mercury beryllium selenide (HgBeSe2) (space group I-42d)
functional: ML-HSE06
below-gap reflectance: 0.21

actinium silver titanium oxide (Ac2Ag2Ti3O10) (space group I4/mmm)
functional: ML-HSE06
below-gap reflectance: 0.15

Fe2HfSi (space group Fm-3m)
functional: ML-HSE06
below-gap reflectance: 0.38

CuAs2F12 (space group P-1)
functional: ML-HSE06
below-gap reflectance: 0.036

magnesium beryllium nitride (Mg5BeN4) (space group Pmmn)
functional: ML-r²SCAN
below-gap reflectance: 0.14

Zn2MgCrO6 (space group C2/c)
functional: ML-r²SCAN+U and HSE06
below-gap reflectance: 0.13

AgSbOS (space group P21)
functional: ML-r²SCAN
below-gap reflectance: 0.18

Ag2MgSiTe4 (space group I-42m)
functional: ML-r²SCAN and r²SCAN+rVV10
below-gap reflectance: 0.23